Surrogate-model predictions

## LaRh(010)/Rb2TeCl6(110) interface
estimated r2SCAN+rVV10 results
remark: this method failed a lab check: work of separation
work of separation: 1.78 J m⁻²

## monoclinic BiVO4(110)/KBr(100) interface
estimated r2SCAN+rVV10 results
work of separation: 0.35 J m⁻²

## Ti5Se4(100)/Si(111) interface
estimated r2SCAN+rVV10 results
remark: this method failed a lab check: work of separation
work of separation: 1.41 J m⁻²

## Fm-3m Ni(111) on C2/m Ni3Sn4(20-1)
estimated r2SCAN+rVV10 results
work of separation: 3.11 J m⁻²

## Cmce Bi2TeO6(110) on P-3m1 CaMg2N2(10-11)
estimated r2SCAN+rVV10 results
work of separation: 1.43 J m⁻²

## Ga(111)/Sr2GeSe4(010) interface
estimated r2SCAN+rVV10 results
remark: this method failed a lab check: work of separation
work of separation: 0.71 J m⁻²

## Fm-3m Cu(110) on Pnma Ca2Ge(001)
estimated r2SCAN+rVV10 results
remark: this method failed a lab check: work of separation
work of separation: 1.84 J m⁻²

## Fm-3m ScB12(110) on Pm-3n Nb3Sn(110)
estimated r2SCAN+rVV10 results
work of separation: 5.94 J m⁻²

## Ca4Bi2O(001)/trigonal Pr2O3(0001) interface
estimated r2SCAN+rVV10 results
work of separation: 0.83 J m⁻²

## Ta(100)/tetragonal GeO2(110) interface
estimated r2SCAN+rVV10 results
remark: this method failed a lab check: work of separation
work of separation: 2.55 J m⁻²

## SrPd2(110)/Zr3Si(110) interface
estimated r2SCAN+rVV10 results
work of separation: 3.53 J m⁻²

## P-31m Ta2N(0001) on I4/mmm NbGa3(001)
estimated r2SCAN+rVV10 results
work of separation: 4.8 J m⁻²

## bcc W(111)/Bi(0001) interface
estimated r2SCAN+rVV10 results
work of separation: 2.2 J m⁻²

## ScPt3(110)/CuAlSe2(110) interface
estimated r2SCAN+rVV10 results
remark: this method failed a lab check: work of separation
work of separation: 2.1 J m⁻²

## W(110) on SiC(10−10) (4H structure)
estimated r2SCAN+rVV10 results
remark: this method failed its lab check
work of separation: 3.87 J m⁻²

## TaRu(101)/NbPd3(101) interface
estimated r2SCAN+rVV10 results
work of separation: 4.85 J m⁻²